Surrogate-model predictions

Task: estimate the ML-r²SCAN+rVV10 result for P6<sub>3</sub>/mmc Tc(10-10) on Fm-3m LaSb(100).
Answer: work of separation 2.26 J/m²

Task: estimate the ML-r²SCAN+rVV10 result for Fm-3m LaTe(100) on Pm-3m Sc<sub>3</sub>InN(100).
Answer: work of separation 1.7 J/m²